formula; symmetry; theory; elastic constant (C33) [GPa]
Ag7 Al3 Ba2; P2/m; ML-DFT-r2SCAN; 101
Ce1 H2 Hf1 Ir1; P6₃/mmc; ML-DFT-r2SCAN; 181
Al1 S5 Sr2 Zr1; Cmc2₁; ML-DFT-r2SCAN; 71
NiRhSc2; P4/mmm; ML-DFT-r2SCAN; 198
CaMgPt; P-62m; ML-DFT-r2SCAN; 101
Au4 Ba2 Ge1 Zn3; P4̄m2; ML-DFT-r2SCAN; 86
In4 Se7 Sr1; Pc; ML-r2SCAN+rVV10 and r2SCAN; 46
P2 Pd1 Zn2; Pmma; ML-DFT-r2SCAN; 151
Bi3 Ga1; C222; ML-r2SCAN+rVV10; 59
Ho3 S6 Sc1; P2₁/m; ML-DFT-r2SCAN; 130
Sr8Ca9Pt2Au; P4mm; ML-DFT-r2SCAN; 30
Ni1 V2; Pnma; ML-DFT-r2SCAN; 322
NiPtGa2; C2/m; ML-DFT-r2SCAN; 250
Ba1 Ca1 P3 Si1; P2₁/m; ML-DFT-r2SCAN; 82
VMn4Ni3; P4/mmm; ML-DFT-r2SCAN; 193
N5 Ta5 Tm1; C2/m; ML-DFT-r2SCAN; 529
Bi17 N3 O21; P1; ML-DFT-r2SCAN; 65
Y3CaLi4; R-3m; ML-DFT-r2SCAN; 65
B1 Fe2 Ge1 La2; P4mm; ML-DFT-r2SCAN; 63
Ga1 Nb1 Pd4 Pt4 Si1; C2/m; ML-DFT-r2SCAN; 294
Bi1 O6 Ra1 Sr1 Ta1; R3; ML-DFT-r2SCAN; 177
Ga1 In1 Mg1 Se4; Imma; ML-DFT-r2SCAN; 89
Nb2FeP2S13; Aem2; ML-r2SCAN+rVV10; 51
Mg2 Sn1 Sr1 Zn1; I4mm; ML-DFT-r2SCAN; 79
In1 Pt1 Si1; R3̄m; ML-DFT-r2SCAN; 171
MgTaN2; Pnma; ML-DFT-r2SCAN; 430
In1 Mg2 Pd3; Cmmm; ML-DFT-r2SCAN; 127
Ca3Mg5Ag; P-62m; ML-DFT-r2SCAN; 46
Al8In3SiSn4; Imm2; ML-DFT-r2SCAN; 84
Be1 Sb2 Sn1; I4̄2d; ML-DFT-r2SCAN; 90
BaAu3Bi3; P63/m; ML-r2SCAN+rVV10; 80
CaVCl7; P21/m; ML-DFT-r2SCAN; 31